# Machine-learning estimates for possibly hypothetical materials (not simulated directly)

compound; space group; theory; result
RhRuY2; #225; ML-DFT-r2SCAN; quasi-static Q_LSPR (−ε1/ε2) at 633 nm 0.42
Co2Sr3O7; #9; ML-r2SCAN+U; theoretical minimum κL 1.33 W m-1 K-1